Machine-learning estimates for known or invented materials.

Calculations on N on O's site in La2Pd2O5 (space group P42/m) with ML-DD-RSH-CAM (remark: further charges may be stable) yield a transition level above valence band (0/-1) of 1.99 eV.
Calculations on Mn on Sc's site in Sc2(CN2)3 (space group R-3c) with ML-DD-RSH-CAM (remark: further charges may be stable) yield a transition level above valence band (0/-1) of 2.03 eV.
With ML-DFT-HSE06, we obtain for a C dopant on an As site in barium hexafluoroarsenate (Ba(AsF6)2) (space group P1) (remark: further charges may be stable) a transition level above valence band (0/-1) of 3.15 eV.
With ML-DFT-HSE06, we obtain for a S monovacancy in OSW (space group P-6m2) (remark: further charges may be stable) a transition level above valence band (0/-1) of 1.26 eV.
Calculations on Pr on La's site in Ca2LaNbO6 (space group Pc) with ML-DD-RSH-CAM (remark: further charges may be stable; 4f levels left out) yield a transition level above valence band (0/-1) of 5.71 eV.
Calculations on a N dopant on an O site in Ba2O8Si2Ti (space group P4bm) with ML-DD-RSH-CAM (remark: further charges may be stable) yield a transition level above valence band (0/-1) of 3.52 eV.
Calculations on In on the Ge site in indium digermanate (In2Ge2O7) (space group C2/m) with ML-DFT-HSE06 (remark: further charges may be stable) yield a transition level above valence band (0/-1) of 1.25 eV.
Calculations on a P dopant on an O site in Ba2BiO6Sb (space group C2/m) with ML-r2SCAN with HSE06 band edges (remark: further charges may be stable) yield a transition level above valence band (0/-1) of 1.34 eV.
Calculations on a F dopant on a Te site in Ge5S8Te2 (space group I-4) with ML-DFT-HSE06 (remark: further charges may be stable) yield a transition level above valence band (0/-1) of 1.40 eV.
Calculations on a vanadium dopant on a Cu site in Al2Cu2SSe3 (space group C2) with ML-DD-RSH-CAM (remark: further charges may be stable) yield a transition level above valence band (0/-1) of 3.08 eV.
Calculations on Mo on Nb's site in Sr2NbN3 (space group C2/c) with ML-DFT-HSE06 (remark: further charges may be stable) yield a transition level above valence band (0/-1) of 3.09 eV.
With ML-PBE0, we obtain for a Si dopant on a Hf site in hafnium(IV) oxide (HfO2) (space group P21/c) (remark: further charges may be stable) a transition level above valence band (0/-1) of 4.94 eV.
With ML-DFT-HSE06, we obtain for Mg on In's site in In4Sn3O12 (space group P1) (remark: further charges may be stable) a transition level above valence band (0/-1) of 0.92 eV.
Calculations on a P dopant on a Te site in KNaTe (space group Pnma) with ML-DFT-HSE06 (remark: further charges may be stable) yield a transition level above valence band (0/-1) of 1.49 eV.
With ML-DD-RSH-CAM, we obtain for an Al dopant on a Sn site in Ga4O7Sn (space group Pmn21) (remark: further charges may be stable) a transition level above valence band (0/-1) of 4.55 eV.
Calculations on an Al dopant on a Sn site in Cd2P4SiSn (space group I-4) with ML-r2SCAN with HSE06 band edges (remark: further charges may be stable) yield a transition level above valence band (0/-1) of 0.03 eV.